## bilayer AgBr
ML-r²SCAN+rVV10 results
remark: this method failed a lab check
work of separation: 0.276 J/m²

## bilayer Ta2PtS6
ML-r²SCAN+rVV10 results
remark: this method failed a lab check
work of separation: 0.342 J/m²

## bilayer Tl2Se5
ML-r²SCAN+rVV10 results
remark: this method failed a lab check
work of separation: 0.366 J/m²

## 2L-La2GeI2 (SG 166)
ML-r²SCAN+rVV10 results
remark: this method failed a lab check
work of separation: 0.197 J/m²

## bilayer ClS2
ML-r²SCAN+rVV10 results
remark: this method failed a lab check
work of separation: 0.220 J/m²

## bilayer YCI
ML-r²SCAN+rVV10 results
remark: this method failed a lab check
work of separation: 0.238 J/m²

## bilayer ZnSeO3(H2O)
ML-r²SCAN+rVV10 results
remark: this method failed a lab check
work of separation: 0.267 J/m²

## bilayer IrTe
ML-r²SCAN+rVV10 results
remark: this method failed a lab check
work of separation: 0.595 J/m²